Surrogate-model predictions

| Crystal | Functional | Remark | Result |
|---|---|---|---|
| F-43m AlAs(100) on I-4 ZnIn2Te4(100) | surrogate r2SCAN+rVV10 | - | ideal work of separation (W_sep) 1.8 J/m^2 |
| Tc(10-10) (P63/mmc)/Bi12SiO20(110) (I23) | surrogate r2SCAN+rVV10 | this method failed a lab check: work of separation | ideal work of separation (W_sep) 2 J/m^2 |
| CrSb(0001) (P63/mmc)/AgScO2(0001) (R-3m) | surrogate r2SCAN+rVV10 | this method failed a lab check: work of separation | ideal work of separation (W_sep) 2.5 J/m^2 |
| HfRu(100) (Pm-3m)/SrAs(10-10) (P-62m) | surrogate r2SCAN+rVV10 | this method failed a lab check: work of separation | ideal work of separation (W_sep) 2.4 J/m^2 |
| Cd(0001) on tugarinovite-type WO2(100) | surrogate r2SCAN+rVV10 | this method has passed no lab check, and failed one on pairs that react | separation work 0.8 J/m^2 |
| NbTe4(111) (P4/mcc)/MoO2(100) (P42/mnm) | surrogate r2SCAN+rVV10 | - | ideal work of separation (W_sep) 0.5 J/m^2 |
| Pa(110) (I4/mmm)/TaP(001) (I41md) | surrogate r2SCAN+rVV10 | - | ideal work of separation (W_sep) 4.7 J/m^2 |
| Al(111) (Fm-3m)/HfB12(110) (Fm-3m) | surrogate r2SCAN+rVV10 | - | ideal work of separation (W_sep) 2.9 J/m^2 |
| PtTe2(0001) (P-3m1)/ThNi2(10-11) (P6/mmm) | surrogate r2SCAN+rVV10 | - | ideal work of separation (W_sep) 1.6 J/m^2 |
| Al3Sc(111) on V-ended V3Si(111) (A15 structure) | surrogate r2SCAN+rVV10 | this method has passed no lab check, and failed one on pairs that react | separation work 3.2 J/m^2 |
| Ta(110) on calcium hexaboride-type LaB6(111) | surrogate r2SCAN+rVV10 | this method has passed no lab check, and failed one on pairs that react | separation work 3.8 J/m^2 |
| LuS(100) (Fm-3m)/NaErS2(10-14) (R-3m) | surrogate r2SCAN+rVV10 | this method failed a lab check: work of separation | ideal work of separation (W_sep) 0.9 J/m^2 |